Q: What does an ML model of a dielectric-dependent hybrid+SOC give for Ba0.5Ca0.5Hf0.25Sn0.75O3/NaSbO3 on K0.5Ag0.5Ta0.5Nb0.5O3(001) (remark: this method failed a lab check)?
A: The electron barrier from the first layer into the second is -2.47 eV.

Q: What does an ML model of a dielectric-dependent hybrid+SOC give for PbHfO₃/SrZrₓHf₁₋ₓO₃ (x = 0.75), (001) orientation, at the in-plane lattice constant of BaSnO₃ (remark: this method failed a lab check)?
A: The electron barrier from the first layer into the second is 1.36 eV.

Q: What does an ML model of a dielectric-dependent hybrid+SOC give for β-AlIn0.5Ga0.5O3/β-AlIn0.25Ga0.75O3 on β-Al0.25Ga1.75O3(001) (remark: this method failed a lab check)?
A: The electron barrier from the first layer into the second is 0.44 eV.

Task: estimate the ML model of a dielectric-dependent hybrid+SOC result for YInO₃/CaSnO₃, (001) orientation, at the in-plane lattice constant of SrTiO₃ (remark: this method failed a lab check).
Answer: electron barrier from the first layer into the second -0.82 eV

Q: What does an ML model of a dielectric-dependent hybrid+SOC give for BaTiO₃/LaGaₓIn₁₋ₓO₃ (x = 0.75), (001) orientation, at the in-plane lattice constant of LaScO₃ (remark: this method failed a lab check)?
A: The electron barrier from the first layer into the second is 1.83 eV.

Task: estimate the ML model of a dielectric-dependent hybrid+SOC result for PbSn0.5Ti0.5O3/SrHfO3 on K0.5Na0.5Ta0.5Nb0.5O3(001) (remark: this method failed a lab check).
Answer: electron barrier from the first layer into the second 2.05 eV

Q: What does an ML model of a dielectric-dependent hybrid+SOC give for Ba0.5Ca0.5HfO3/SrHf0.75Ti0.25O3 on BaZrO3(001) (remark: this method failed a lab check)?
A: The electron barrier from the first layer into the second is -1.04 eV.

Q: What does an ML model of a dielectric-dependent hybrid+SOC give for β-(InₓGa₁₋ₓ)₂O₃ (x = 0.125)/β-(AlₓGa₁₋ₓ)₂O₃ (x = 0.625), (−201) orientation, at the in-plane lattice constant of β-Al₀.₅In₀.₂₅Ga₁.₂₅O₃ (remark: this method failed a lab check)?
A: The electron barrier from the first layer into the second is 1.02 eV.

Q: What does an ML model of a dielectric-dependent hybrid+SOC give for BaHfₓTi₁₋ₓO₃ (x = 0.5)/BaSnO₃, (001) orientation, at the in-plane lattice constant of PrScO₃ (remark: this method failed a lab check)?
A: The electron barrier from the first layer into the second is -1.26 eV.

Q: What does an ML model of a dielectric-dependent hybrid+SOC give for β-Al₀.₂₅In₀.₂₅Ga₁.₅O₃/β-(AlₓGa₁₋ₓ)₂O₃ (x = 0.375), (001) orientation, at the in-plane lattice constant of β-Ga₂O₃ (remark: this method failed a lab check)?
A: The electron barrier from the first layer into the second is 0.62 eV.

Q: What does an ML model of a dielectric-dependent hybrid+SOC give for BaHfₓTi₁₋ₓO₃ (x = 0.25)/SrSnO₃, (001) orientation, at the in-plane lattice constant of SrTiO₃ (remark: this method failed a lab check)?
A: The electron barrier from the first layer into the second is 0.46 eV.

Task: estimate the ML model of a dielectric-dependent hybrid+SOC result for β-Al₁.₂₅In₀.₂₅Ga₀.₅O₃/β-Al₀.₅In₀.₂₅Ga₁.₂₅O₃, (010) orientation, at the in-plane lattice constant of β-Al₀.₅Ga₁.₅O₃ (remark: this method failed a lab check).
Answer: electron barrier from the first layer into the second -0.54 eV

Task: estimate the ML model of a dielectric-dependent hybrid+SOC result for β-(AlₓGa₁₋ₓ)₂O₃ (x = 0.375)/β-Al₀.₂₅In₀.₂₅Ga₁.₅O₃, (010) orientation, at the in-plane lattice constant of β-Al₀.₅In₀.₂₅Ga₁.₂₅O₃ (remark: this method failed a lab check).
Answer: electron barrier from the first layer into the second -0.75 eV

Q: What does an ML model of a dielectric-dependent hybrid+SOC give for β-(AlₓIn₁₋ₓ)₂O₃ (x = 0.75)/β-AlₓIn₁₋ₓGaO₃ (x = 0.5), (010) orientation, at the in-plane lattice constant of β-Ga₂O₃ (remark: this method failed a lab check)?
A: The electron barrier from the first layer into the second is -0.93 eV.

Task: estimate the ML model of a dielectric-dependent hybrid+SOC result for NaNbₓSb₁₋ₓO₃ (x = 0.25)/BaZrₓHf₁₋ₓO₃ (x = 0.75), (001) orientation, at the in-plane lattice constant of PbTiO₃ (remark: this method failed a lab check).
Answer: electron barrier from the first layer into the second 1.62 eV

Task: estimate the ML model of a dielectric-dependent hybrid+SOC result for CaSnₓTi₁₋ₓO₃ (x = 0.5)/SrGeO₃, (001) orientation, at the in-plane lattice constant of YAl₀.₂₅Lu₀.₇₅O₃ (remark: this method failed a lab check).
Answer: electron barrier from the first layer into the second -2.35 eV

Task: estimate the ML model of a dielectric-dependent hybrid+SOC result for β-Al0.5Ga1.5O3/β-Al1.5In0.5O3 on β-AlGaO3(010) (remark: this method failed a lab check).
Answer: electron barrier from the first layer into the second 0.24 eV

Task: estimate the ML model of a dielectric-dependent hybrid+SOC result for SrHfO₃/NaSbO₃, (001) orientation, at the in-plane lattice constant of KTaO₃ (remark: this method failed a lab check).
Answer: electron barrier from the first layer into the second -3.73 eV

Task: estimate the ML model of a dielectric-dependent hybrid+SOC result for β-AlₓIn₁₋ₓGaO₃ (x = 0.75)/β-(AlₓIn₁₋ₓ)₂O₃ (x = 0.75), (010) orientation, at the in-plane lattice constant of β-Ga₂O₃ (remark: this method failed a lab check).
Answer: electron barrier from the first layer into the second 0.30 eV

Task: estimate the ML model of a dielectric-dependent hybrid+SOC result for LaScO₃/SrₓPb₁₋ₓSnO₃ (x = 0.5), (001) orientation, at the in-plane lattice constant of BiScO₃ (remark: this method failed a lab check).
Answer: electron barrier from the first layer into the second -2.46 eV

Task: estimate the ML model of a dielectric-dependent hybrid+SOC result for SrZr0.5Ti0.5O3/PbTiO3 on AgTaO3(001) (remark: this method failed a lab check).
Answer: electron barrier from the first layer into the second -0.89 eV

Q: What does an ML model of a dielectric-dependent hybrid+SOC give for β-Ga₂O₃/β-(AlₓGa₁₋ₓ)₂O₃ (x = 0.125), (010) orientation, at the in-plane lattice constant of β-Al₀.₇₅In₀.₅Ga₀.₇₅O₃ (remark: this method failed a lab check)?
A: The electron barrier from the first layer into the second is 0.23 eV.

Task: estimate the ML model of a dielectric-dependent hybrid+SOC result for β-(InₓGa₁₋ₓ)₂O₃ (x = 0.125)/β-Al₁.₂₅In₀.₅Ga₀.₂₅O₃, (−201) orientation, at the in-plane lattice constant of β-Al₀.₅In₀.₅GaO₃ (remark: this method failed a lab check).
Answer: electron barrier from the first layer into the second 0.70 eV

Task: estimate the ML model of a dielectric-dependent hybrid+SOC result for Ca0.5Pb0.5TiO3/CaHf0.25Sn0.75O3 on SrTiO3(001) (remark: this method failed a lab check).
Answer: electron barrier from the first layer into the second 1.54 eV

Task: estimate the ML model of a dielectric-dependent hybrid+SOC result for PbZrₓSn₁₋ₓO₃ (x = 0.75)/BiInO₃, (001) orientation, at the in-plane lattice constant of LaScO₃ (remark: this method failed a lab check).
Answer: electron barrier from the first layer into the second 0.17 eV

Task: estimate the ML model of a dielectric-dependent hybrid+SOC result for β-(InₓGa₁₋ₓ)₂O₃ (x = 0.125)/β-(AlₓGa₁₋ₓ)₂O₃ (x = 0.625), (010) orientation, at the in-plane lattice constant of β-In₀.₅Ga₁.₅O₃ (remark: this method failed a lab check).
Answer: electron barrier from the first layer into the second 1.31 eV

Q: What does an ML model of a dielectric-dependent hybrid+SOC give for NaNbO₃/SrHfₓTi₁₋ₓO₃ (x = 0.25), (001) orientation, at the in-plane lattice constant of KSbO₃ (remark: this method failed a lab check)?
A: The electron barrier from the first layer into the second is 0.45 eV.

Task: estimate the ML model of a dielectric-dependent hybrid+SOC result for SrHfₓGe₁₋ₓO₃ (x = 0.25)/AgNbₓSb₁₋ₓO₃ (x = 0.75), (001) orientation, at the in-plane lattice constant of AgNb₀.₇₅Sb₀.₂₅O₃ (remark: this method failed a lab check).
Answer: electron barrier from the first layer into the second -1.44 eV

Q: What does an ML model of a dielectric-dependent hybrid+SOC give for SrHfO₃/SrHfₓSn₁₋ₓO₃ (x = 0.25), (001) orientation, at the in-plane lattice constant of PrScO₃ (remark: this method failed a lab check)?
A: The electron barrier from the first layer into the second is -1.18 eV.

Q: What does an ML model of a dielectric-dependent hybrid+SOC give for PbZrO3/Ba0.5Sr0.5TiO3 on BaSn0.5Ti0.5O3(001) (remark: this method failed a lab check)?
A: The electron barrier from the first layer into the second is -0.70 eV.

Q: What does an ML model of a dielectric-dependent hybrid+SOC give for KNbO₃/LaLuO₃, (001) orientation, at the in-plane lattice constant of Ba₀.₅Sr₀.₅ZrO₃ (remark: this method failed a lab check)?
A: The electron barrier from the first layer into the second is 3.84 eV.

Task: estimate the ML model of a dielectric-dependent hybrid+SOC result for PbZrₓSn₁₋ₓO₃ (x = 0.25)/NaNbO₃, (001) orientation, at the in-plane lattice constant of SrZrO₃ (remark: this method failed a lab check).
Answer: electron barrier from the first layer into the second -0.93 eV